# Output of a DFT surrogate for real and hypothetical materials (not simulated directly)

ML-r²SCAN+rVV10 with HSE06 band edges gives the Cr(110)/single-layer Bi$_2$Te$_3$ contact (remark: this method failed a lab check) an n-type barrier height of -0.68 eV.
ML-r²SCAN+rVV10 with HSE06 band edges predicts that monolayer WSi2N4 on Ga(010) (remark: this method failed a lab check) has an n-type barrier height of 1.43 eV.
ML-r²SCAN+rVV10 with HSE06 band edges predicts that the Nb(110)/single-layer GaS contact (remark: this method failed a lab check) has an n-type barrier height of 1.51 eV.
ML-r²SCAN+rVV10 with HSE06 band edges predicts that the Sb(01$\bar{1}$2)/single-layer MoSSe (Se side down) contact (remark: this method failed a lab check) has an n-type barrier height of 0.71 eV.
ML-r²SCAN+rVV10 with HSE06 band edges gives the Al(110)/single-layer BiOBr contact (remark: this method failed a lab check) an n-type barrier height of -0.51 eV.
ML-r²SCAN+rVV10 with HSE06 band edges predicts that monolayer WS2 on Cu(100) (remark: this method failed a lab check) has an n-type barrier height of 0.64 eV.
ML-r²SCAN+rVV10 with HSE06 band edges predicts that the Ru(11$\bar{2}$0)/single-layer MoS$_2$ contact (remark: this method failed a lab check) has an n-type barrier height of 0.95 eV.
ML-r²SCAN+rVV10 with HSE06 band edges gives monolayer α-In2Se3 (octahedral In down) on ZrTe2 (remark: this method failed a lab check) an n-type barrier height of -0.11 eV.
ML-r²SCAN+rVV10 with HSE06 band edges gives the Al(110)/single-layer WSSe (S side down) contact (remark: this method failed a lab check) an n-type barrier height of 0.31 eV.
ML-r²SCAN+rVV10 with HSE06 band edges gives the ZrSiTe/single-layer MoTe$_2$ contact (remark: this method failed a lab check) an n-type barrier height of 1.17 eV.
ML-r²SCAN+rVV10 with HSE06 band edges predicts that the Ru(10$\bar{1}$0)/single-layer Bi$_2$Te$_3$ contact (remark: this method failed a lab check) has an n-type barrier height of -0.52 eV.
ML-r²SCAN+rVV10 with HSE06 band edges gives the TiTe$_2$/single-layer Bi$_2$Se$_3$ contact (remark: this method failed a lab check) an n-type barrier height of -0.37 eV.
ML-r²SCAN+rVV10 with HSE06 band edges predicts that the AuAl$_2$(111)/single-layer Bi$_2$Te$_3$ contact (remark: this method failed a lab check) has an n-type barrier height of -0.87 eV.
ML-r²SCAN+rVV10 with HSE06 band edges predicts that the Sb(01$\bar{1}$2)/single-layer α-In$_2$Se$_3$ (tetrahedral In down) contact (remark: this method failed a lab check) has an n-type barrier height of 0.35 eV.
ML-r²SCAN+rVV10 with HSE06 band edges gives the Ti$_3$C$_2$Cl$_2$/single-layer MoSSe (S side down) contact (remark: this method failed a lab check) an n-type barrier height of 0.31 eV.
ML-r²SCAN+rVV10 with HSE06 band edges gives the VN(100)/single-layer PbI$_2$ contact (remark: this method failed a lab check) an n-type barrier height of -0.32 eV.